Rough figures, taken from calculations and perturbed at random.

Next is a complex of F on the O site and Hf on the La site (F(O)–Hf(La)) in A-lanthana, where approximate HSE06 puts the metastable transition level below conduction band (0/-1) at 0.5 eV.
In the approximate HSE06 description of a complex of Si on the Zr site and a missing Zr atom (Si(Zr)–v(Zr)) in m-zirconium dioxide, the metastable transition level below conduction band (-1/-2) is about 3.31 eV.
The approximate HSE06 prediction for the metastable transition level below conduction band (-3/-4) of a complex of Ge on the Al site and the N self-interstitial (Ge(Al)–N(i)) in aluminum nitride (remark: the host may rearrange around Ge_Al–N_i(-4); Ge_Al–N_i(-4) may not be converged) is 1.1 eV.
If approximate HSE06 is used for a complex of Cl on the O site and F on the O site (Cl(O)–F(O)) in monoclinic zirconium dioxide, the resulting metastable transition level below conduction band (+3/+2) is about 5.11 eV.
In this work, the metastable transition level below conduction band (+1/0) for a complex of B on the Si site and C on the N site (B(Si)–C(N)) in sinoite (disilicon dinitride oxide) (remark: B_Si–C_N can rearrange into a lower defect) at the approximate HSE06 level is 6.0 eV.
